Surrogate-model predictions

| crystal | functional | remark | work of separation [J/m²] |
|---|---|---|---|
| CuAu(101) on a corundum-structured Ga2O3(0001) substrate | estimated r2SCAN+rVV10 | this method failed a lab check: a work of adhesion's change between two substrates | 1.16 |